{"compound": "1L-ZrSe2 contacted by MoSi2(110)", "method": "ML-r2SCAN+rVV10", "work of separation without relaxation [J/m2]": 0.90}
{"compound": "1L-HfSe2 contacted by TaN(110)", "method": "ML-r2SCAN+rVV10", "work of separation without relaxation [J/m2]": 1.58}